| Crystal | Theory | Remark | Schottky barrier to the conduction band [eV] |
|---|---|---|---|
| interface between Ca5Au3 and Si (110), with segregated B | ML-r2SCAN with HSE06 band edges | this method failed a lab check | 0.63 |